{"compound": "VPd6Sc", "space_group": "P4/mmm", "method": "ML-r2SCAN meta-GGA", "E_form [eV per atom]": -0.6}
{"compound": "RuAs", "space_group": "Pnma", "method": "ML-DFT (PBEsol)", "E_form [eV per atom]": -0.3}
{"compound": "Nb3Fe6Cu8O25", "space_group": "P63/mmc", "method": "ML-r2SCAN meta-GGA", "E_form [eV per atom]": -1.5}
{"compound": "Sr4Pt3C5", "space_group": "C2/m", "method": "ML-r2SCAN meta-GGA", "E_form [eV per atom]": -0.4}